crystal	space group	case	functional	remark	result
Ba3CaGe2O6	P21212	germanium-on-barium antisite defect (Ge_Ba), in the growth that favours it most	ML-r2SCAN with HSE06 band edges	further charges may be stable	formation energy with Fermi level in mid gap 1.7 eV
Ag2BeSiS4	I-4	magnesium at an interstitial site (Mg_i)	an ML model of the study of a defect (r2SCAN, against HSE06's band edges)	further charges may be stable	defect's formation energy in mid-gap, under the growth that favours it 3.6 eV
LiCuIn2Te4	P2221	missing copper atom (v_Cu), in the growth that favours it most	ML-r2SCAN+rVV10 with HSE06 band edges	further charges may be stable	formation energy with Fermi level in mid gap 0.0 eV
RuSi (ruthenium monosilicide)	P213	boron at an interstitial site (B_i)	an ML model of the study of a defect (r2SCAN, against HSE06's band edges)	further charges may be stable	defect's formation energy in mid-gap, under the growth that favours it 3.6 eV
CdSnAsP	Cc	erbium dopant on a cadmium site (Er_Cd), in the growth that favours it most	ML-r2SCAN with HSE06 band edges	further charges may be stable	formation energy with Fermi level in mid gap 1.5 eV
Sn2P2Se6	P21/c	Cl on Se's site, in the growth that favours it most	ML-r2SCAN+rVV10 with HSE06 band edges	further charges may be stable	formation energy with Fermi level in mid gap 0.8 eV
MoSeS (molybdenum sulfide selenide)	R3m	sulfur-on-selenium antisite defect (S_Se), in the growth that favours it most	ML-r2SCAN+rVV10 with HSE06 band edges	further charges may be stable	formation energy with Fermi level in mid gap -0.1 eV
Ca2BiVO6	Cmc21	La on Ca's site, in the growth that favours it most	ML-r2SCAN with HSE06 band edges	further charges may be stable	formation energy with Fermi level in mid gap 0.2 eV
ZnAlPS	Pca21	Zn vacancy, in the growth that favours it most	ML-r2SCAN+rVV10 with HSE06 band edges	further charges may be stable	formation energy with Fermi level in mid gap 1.5 eV
GeO	P4/nmm	N on O's site, in the growth that favours it most	ML-r2SCAN+rVV10 with HSE06 band edges	further charges may be stable	formation energy with Fermi level in mid gap 0.7 eV
Cs3TlSb2	Ibam	chlorine at an interstitial site (Cl_i)	an ML model of the study of a defect (r2SCAN+rVV10, against HSE06's band edges)	further charges may be stable	defect's formation energy in mid-gap, under the growth that favours it 1.0 eV
ErInO3	Pnma	interstitial In, in the growth that favours it most	ML-r2SCAN with HSE06 band edges	further charges may be stable	formation energy with Fermi level in mid gap 3.4 eV
quartz-type aluminium arsenate	-	native arsenic interstitial (As_i), in the growth that favours it most	ML-r2SCAN with HSE06 band edges	further charges may be stable	formation energy with Fermi level in mid gap 4.6 eV
Be3Si2Hg3Ge4N12	P21	hydrogen at an interstitial site (H_i), in the growth that favours it most	ML-r2SCAN with HSE06 band edges	further charges may be stable	formation energy with Fermi level in mid gap 1.0 eV
argyrodite Ag7PS6	-	selenium dopant on a sulfur site (Se_S), in the growth that favours it most	ML-r2SCAN with HSE06 band edges	further charges may be stable	formation energy with Fermi level in mid gap 0.0 eV
Sr3Sc2O6	I4/mmm	carbon dopant on an oxygen site (C_O), in the growth that favours it most	ML-r2SCAN with HSE06 band edges	further charges may be stable	formation energy with Fermi level in mid gap 2.9 eV
HgS (mercuric sulfide)	P3221	magnesium dopant on a mercury site (Mg_Hg)	an ML model of the study of a defect (r2SCAN+rVV10, against HSE06's band edges)	further charges may be stable	defect's formation energy in mid-gap, under the growth that favours it 0.6 eV
Bi2S3 (bismuth trisulfide)	Pnma	fluorine dopant on a sulfur site (F_S), in the growth that favours it most	ML-r2SCAN+rVV10 with HSE06 band edges	further charges may be stable	formation energy with Fermi level in mid gap -0.1 eV
BiSF	P21/m	interstitial S, in the growth that favours it most	ML-r2SCAN+rVV10 with HSE06 band edges	further charges may be stable	formation energy with Fermi level in mid gap 1.4 eV
CuZn2AlS4	I-42m	nitrogen dopant on a sulfur site (N_S), in the growth that favours it most	ML-r2SCAN with HSE06 band edges	further charges may be stable	formation energy with Fermi level in mid gap 1.8 eV
Mg3ZnO4	Cm	vanadium dopant on a magnesium site, in the growth that favours it most	ML-r2SCAN with HSE06 band edges	further charges may be stable	formation energy with Fermi level in mid gap -0.2 eV
Ag2SO3 (silver sulphite)	P21/c	palladium dopant on an oxygen site (Pd_O), in the growth that favours it most	ML-r2SCAN with HSE06 band edges	further charges may be stable	formation energy with Fermi level in mid gap 2.6 eV
HfS3 (hafnium trisulfide)	Cmcm	nitrogen dopant on a sulfur site (N_S), in the growth that favours it most	ML-r2SCAN+rVV10 with HSE06 band edges	further charges may be stable	formation energy with Fermi level in mid gap 2.6 eV
Sr3Ge6O9N4	P3	lithium dopant on a strontium site (Li_Sr)	an ML model of the study of a defect (r2SCAN, against HSE06's band edges, with one trapped carrier's self-interaction removed)	further charges may be stable	defect's formation energy in mid-gap, under the growth that favours it 1.9 eV
BaCd4S5	Ama2	K on Ba's site, in the growth that favours it most	ML-r2SCAN+rVV10 with HSE06 band edges	further charges may be stable	formation energy with Fermi level in mid gap 0.2 eV
SrZnAsF	P4/nmm	interstitial H, in the growth that favours it most	ML-r2SCAN with HSE06 band edges	further charges may be stable	formation energy with Fermi level in mid gap 1.9 eV
CaGeO3 (calcium metagermanate)	Pnma	chlorine at an interstitial site (Cl_i), in the growth that favours it most	ML-r2SCAN with HSE06 band edges	further charges may be stable	formation energy with Fermi level in mid gap 7.7 eV
Mg2SnS4	Fd-3m	cobalt dopant on a magnesium site (Co_Mg), in the growth that favours it most	ML-r2SCAN+rVV10 with HSE06 band edges	further charges may be stable	formation energy with Fermi level in mid gap 0.4 eV
Cd3Mn2Te5	I-4m2	hydrogen at an interstitial site (H_i), in the growth that favours it most	ML-r2SCAN+rVV10 with HSE06 band edges	further charges may be stable	formation energy with Fermi level in mid gap 1.9 eV
CuMgBeAlS4	I-4	interstitial H	an ML model of the study of a defect (r2SCAN+rVV10, against HSE06's band edges)	further charges may be stable	defect's formation energy in mid-gap, under the growth that favours it 1.9 eV
Na4Li7CuP4	P-1	vanadium dopant on a sodium site, in the growth that favours it most	ML-r2SCAN+rVV10 with HSE06 band edges	further charges may be stable	formation energy with Fermi level in mid gap 1.9 eV
SrLi2SiS4	I222	missing silicon atom (v_Si), in the growth that favours it most	ML-r2SCAN with HSE06 band edges	further charges may be stable	formation energy with Fermi level in mid gap 2.0 eV